Within ML-r2SCAN with HSE06 band edges, a gallium monovacancy in Ga3TaO7 (space group C222_1) (defect formation energy minimized over growth conditions) (remark: further charges may be stable) is found to have a formation energy with Fermi level in mid gap of 2.85 eV.

CeZn11 (space group I4_1/amd) was studied in ML-DFT (r2SCAN), where its resistivity at 300 K equals 26.6 μΩ cm.

Paired Rh-on-Fe and Fe-on-Rh antisites in Fe3Rh (space group P4/mmm) (charge: 0) was studied in ML-DFT (r2SCAN), where its energy to exchange two nearby atoms equals 0.12 eV.

Within ML-DFT (r2SCAN), Ta12Te2TcGeO32 (space group P1) is found to have a shear modulus of 79 GPa.

AgNbO3/AgTaO3 on GdScO3(001) was studied in an ML model of a dielectric-dependent hybrid + spin-orbit coupling (remark: this method failed a lab check), where its hole barrier from the first layer into the second equals 0.24 eV.

Within ML-HSE06 + spin-orbit coupling, the Al0.0625Ga0.9375As0.5Sb0.5/In0.8125Ga0.1875As0.625P0.375 heterojunction, pseudomorphic on InP(001) (remark: this method failed a lab check) is found to have a hole barrier from the first layer into the second of 0.46 eV.

amorphous (SiO2)0.658(Al2O3)0.275(B2O3)0.067 was studied in ML-r2SCAN with HSE06's shift (remark: a learned potential made the glass; this method failed a lab check), where its estimated Tauc gap equals 6.54 eV.

KCd2AcF8 (space group I-4m2) (at T = 300 K) was studied in ML-DFT (r2SCAN), where its isotopically pure lattice thermal conductivity equals 1.76 W/(m K).

Within ML-r2SCAN+rVV10 with HSE06 band edges, tetragonal BaS3(100) grown on orthorhombic Ba3P4(010) is found to have a valence offset (film less substrate) of -1.27 eV.

Within ML-r2SCAN+rVV10 with HSE06 band edges, tetragonal CuAl2(110) on a monoclinic As2Te3(100) substrate (remark: this method failed a lab check) is found to have an electron barrier of 0.17 eV.

Within ML-DFT (r2SCAN), amorphous (SiO2)0.567(ZnO)0.364(Al2O3)0.07 (remark: a learned potential made the glass) is found to have a static dielectric constant of 6.60.

Within an ML model of a dielectric-dependent hybrid + spin-orbit coupling, the KTaO3/PbTixGe1−xO3 (x = 0.5) heterojunction, pseudomorphic on K0.5Ag0.5NbO3(001) (remark: this method failed a lab check) is found to have a hole barrier from the first layer into the second of -1.11 eV.